Surrogate-model predictions

Crystal; Method; Remark; Work of separation [J/m²]
bcc Nb(110)/cubic ScPd3(100); estimated r2SCAN+rVV10; -; 4.53
Fm-3m Pd(111) on P-3m1 Pr2O2Se(01-11); estimated r2SCAN+rVV10; this method failed a lab check: work of separation; 1.74
orthorhombic BaCu2Se2(100)/cubic PbS(100); estimated r2SCAN+rVV10; -; 0.89
Pnma HfSi(110) on F-43m AlP(110); estimated r2SCAN+rVV10; this method failed a lab check: work of separation; 1.71